Surrogate-model predictions

According to surrogate HSE06, a Mg–O defect pair (Mg_Y–O_i) in cubic Y2O3 [Ia-3] has an E_bind (positive means attraction) for Mg_Y^0 + O_i^+ -> (Mg_Y–O_i)^+ of 1.2 eV.

According to estimated HSE06, F on O's site next to Fe on Zn's site in InGaZnO4 [P2/m] (an ordered alloy) has an E_bind (positive means attraction) for F_O^+ + Fe_Zn^0 -> (F_O–Fe_Zn)^+ of 0.12 eV.

According to ML-HSE06, an In–vacancy defect pair (In_Ga–V_Ga) in wurtzite GaN has an E_bind (positive means attraction) for In_Ga^0 + V_Ga^- -> (In_Ga–V_Ga)^- of 0.14 eV.

At the ML-HSE06 level, a B–Na defect pair (B_Si–Na_i) in 3C-SiC shows an E_bind (positive means attraction) for neutral pair from neutral constituents of 2.79 eV.

At the estimated HSE06 level, Cd on B's site next to F on N's site in h-BN [P63/mmc] shows an E_bind (positive means attraction) for neutral pair from neutral constituents of 5.01 eV.

According to surrogate HSE06, a Na–Si defect pair (Na_In–Si_In) in bixbyite In2O3 [Ia-3] has an E_bind (positive means attraction) for neutral pair from neutral constituents of 2.94 eV.

According to estimated HSE06, Mn on Hf's site next to interstitial N in monoclinic HfO2 [P21/c] has an E_bind (positive means attraction) for neutral pair from neutral constituents of 2.15 eV.

According to ML-HSE06, Al on In's site next to Ti on In's site in zinc-blende InP [F-43m] has an E_bind (positive means attraction) for Al_In^0 + Ti_In^+ -> (Al_In–Ti_In)^+ of -0.05 eV.

According to ML-predicted HSE06, a C–K defect pair (C_As–K_Ga) in zinc-blende GaAs has an E_bind (positive means attraction) for neutral pair from neutral constituents of 0.77 eV.

At the surrogate HSE06 level, a Nb–Li defect pair (Nb_Si–Li_i) in α-quartz SiO2 shows an E_bind (positive means attraction) for Nb_Si^- + Li_i^+ -> (Nb_Si–Li_i)^0 of 1.79 eV.

At the surrogate HSE06 level, a Mn–Sr defect pair (Mn_Zr–Sr_Zr) in monoclinic ZrO2 [P2_1/c] shows an E_bind (positive means attraction) for neutral pair from neutral constituents of 0.88 eV.

According to estimated HSE06, an Ag–La defect pair (Ag_Hf–La_Hf) in monoclinic ordered Hf0.5Zr0.5O2 [Pc] (alloy in an ordered configuration) has an E_bind (positive means attraction) for neutral pair from neutral constituents of 0.93 eV.

According to ML-predicted HSE06, a Sb–Co defect pair (Sb_Si–Co_i) in diamond cubic Si has an E_bind (positive means attraction) for Fermi energy at the conduction band edge of 0.06 eV.

At the surrogate HSE06 level, a Sc–vacancy defect pair (Sc_Mo–V_Mo) in 2H-MoS2 shows an E_bind (positive means attraction) for neutral pair from neutral constituents of 1.11 eV.

At the ML-HSE06 level, a C–Mo defect pair (C_Se–Mo_W) in 2H-WSe2 shows an E_bind (positive means attraction) for C_Se^- + Mo_W^0 -> (C_Se–Mo_W)^- of -0.07 eV.

According to ML-predicted HSE06, a Zr–Li defect pair (Zr_Al–Li_i) in theta-Al2O3 has an E_bind (positive means attraction) for neutral pair from neutral constituents of 1.83 eV.